Approximate values from a learned model for known or invented materials (not simulated directly):

When the copper arsenide CuAs2 in Cmce is calculated with ML-r2SCAN meta-GGA (remark: probably metallic, and in good metals electrons carry most of the heat), the minimum lattice thermal conductivity is 0.724 W/(m K).
We ran ML-r2SCAN meta-GGA on Ni2Zn2B6O13 in P-1 and found that its minimum lattice thermal conductivity is 2.34 W/(m K).
We ran ML-r2SCAN meta-GGA on the palladium carbide PdC in Pnma (remark: probably metallic, and in good metals electrons carry most of the heat) and found that its minimum lattice thermal conductivity is 1.19 W/(m K).
When C4H8I2PuAs3 in C2/c is calculated with ML-r2SCAN+rVV10, the minimum lattice thermal conductivity is 0.458 W/(m K).